| Crystal | Space group | Method | Efficiency of an ideal solar cell 0.5 μm thick by direct absorption [%] |
|---|---|---|---|
| Ni3Co2Sr13O19 | #121 | ML-r2SCAN+U shifted to the HSE06 gap | 5.5 |
| VIn3O7 | #2 | ML-r2SCAN shifted to the HSE06 gap | 1.2 |
| InYTeO6 | #163 | ML-r2SCAN+U shifted to the HSE06 gap | 0.0 |
| MnTlPF6 | #8 | ML-r2SCAN+rVV10 shifted to the HSE06 gap | 0.0 |
| Pt4BaSn4O11 | #2 | ML-r2SCAN shifted to the HSE06 gap | 18.8 |
| Pb2Rb3Br7 | #139 | ML-r2SCAN shifted to the HSE06 gap | 13.7 |
| PuCs3Na2Se6 | #12 | ML-r2SCAN shifted to the HSE06 gap | 27.4 |
| Rb2As2Se3S | #1 | ML-r2SCAN+rVV10 shifted to the HSE06 gap | 13.0 |
| LiSnSbTe3 | P3m1 | ML-r2SCAN shifted to the HSE06 gap | 21.3 |
| HfSnB2O6 | #2 | ML-r2SCAN shifted to the HSE06 gap | 0.0 |
| C4H16Cl4CuN6 | #15 | ML-r2SCAN+rVV10 shifted to the HSE06 gap | 2.6 |
| Cr3GaS6 | #141 | ML-r2SCAN shifted to the HSE06 gap | 19.6 |
| NiZnCa4Si4O14 | #81 | ML-r2SCAN+U shifted to the HSE06 gap | 0.1 |
| SnSm2CaO6 | #146 | ML-r2SCAN shifted to the HSE06 gap | 0.1 |
| YH27C26N5Cl7 | #47 | ML-r2SCAN+rVV10 shifted to the HSE06 gap | 0.9 |
| InNiAg2F7 | #74 | ML-r2SCAN+U shifted to the HSE06 gap | 0.5 |